None of the values below was calculated or measured; each is a machine-learned estimate of what the named method would yield. Some random noise has been added.

The ML-estimated hybrid DFT (HSE06) value of the binding energy of the complex (neutral defects, energy released on pairing) for a Te–Be defect pair (Te_O–Be_Sc) in cubic Sc₂O₃ (No. 206) is about 2.4 eV.
The table lists the ML-estimated hybrid DFT (HSE06) binding energy of the complex for neutral pair from neutral constituents (positive if bound) for the Zn–Ag complex (Zn_i–Ag_i) in cubic boron monoarsenide as 1.0 eV.
At the ML-estimated hybrid DFT (HSE06) level, the binding energy of the complex for neutral pair from neutral constituents (energy released on pairing) for C on Al's site next to interstitial S in wurtzite AlN (P63mc) is 5.6 eV.
The predicted binding energy Eb (positive if bound) for neutral defects for the Sc(i)–Sc(i) pair in sinoite (disilicon dinitride oxide), using ML-estimated hybrid DFT (HSE06), is about 0.6 eV.
Checked the ML-estimated hybrid DFT (HSE06) E_bind for neutral pair from neutral constituents (positive if bound) for a Zr atom occupying an Y lattice site paired with a Si atom occupying an O lattice site in C-type Y2O3 and got 2.64 eV.
Property: binding energy (positive if they attract) (between neutral defects); system: a platinum–bromine defect pair (Pt_Si–Br_C) in 3C-silicon carbide (F-43m); ML-estimated hybrid DFT (HSE06) value: 3.4 eV.
Evaluating the association energy (positive means attraction) for neutral pair from neutral constituents for a pair made of N-site C and Li in an interstitial position in AlN with ML-estimated hybrid DFT (HSE06) gives 4.26 eV.
We report the ML-estimated hybrid DFT (HSE06) binding energy for neutral defects (positive if bound) for a Li interstitial defect next to a Pt interstitial defect in rhombohedral lanthanum aluminate (#167) as about 1.24 eV.
The ML-estimated hybrid DFT (HSE06) functional places the binding energy (positive if they attract) (between neutral defects) for interstitial Hf next to interstitial Mo in cubic BAs (F-43m) at 1.51 eV.
For a pair made of a vacancy on the fluorine sublattice and a tellurium dopant on a fluorine site (VF–TeF) in CaF₂ (Fm3̄m), ML-estimated hybrid DFT (HSE06) gives the binding energy (positive if they attract) (between neutral defects) as 3.9 eV.
For the association energy (neutral pair from neutral constituents, isolated defects minus complex) for the carbon–antimony complex (C_As–Sb_B) in zinc-blende AsB, the ML-estimated hybrid DFT (HSE06) value is 3.35 eV.
For the binding energy (neutral defects, energy released on pairing) of a defect pair of lanthanum-site arsenic and lanthanum-site cobalt in hexagonal lanthanum oxide, ML-estimated hybrid DFT (HSE06) yields 0.84 eV.
Note on Cl on N's site next to Te on N's site in wurtzite AlN (P63mc): binding energy (positive if they attract) (between neutral defects) with ML-estimated hybrid DFT (HSE06) is -0.5 eV.
Based on ML-estimated hybrid DFT (HSE06), the complex binding energy (isolated defects minus complex) for neutral pair from neutral constituents for a Cr_{Ga}-Alᵢ pair in CuAu-I ordered In₀.₅Ga₀.₅As (P4̄m2, ordered mixed crystal) is estimated at 0.7 eV.
Applied to Ge on Hf's site next to interstitial F in HfZrO4 (Pc, an ordered alloy), ML-estimated hybrid DFT (HSE06) gives the binding energy (positive if they attract) (between neutral defects) as about 1.02 eV.
[ML-estimated hybrid DFT (HSE06)] The complex binding energy (positive = bound) for neutral defects for the (Bi<sub>O</sub>–Li<sub>i</sub>) defect complex in monoclinic Ga<sub>2</sub>O<sub>3</sub> is about 1.3 eV.
In ML-estimated hybrid DFT (HSE06), the complex binding energy for neutral pair from neutral constituents (positive means attraction) associated with a Na interstitial adjacent to interstitial O (Na_i–O_i) in sinoite (Si2N2O) is 3.2 eV.
The ML-estimated hybrid DFT (HSE06) value of the pairing energy (energy cost of separating the pair) for neutral pair from neutral constituents for an interstitial Li atom adjacent to an interstitial Nb atom in wurtzite BeO (P6_3mc, hexagonal) is about 0.8 eV.
